# ML estimates for known or invented materials

Compound	Functional	Remark	Conduction band lineup (second layer measured from the first layer) [eV]
In0.5625Ga0.4375As/Si0.40625Ge0.59375 on Ge(110)	ML-HSE06 with spin–orbit coupling	this method failed a lab check	0.2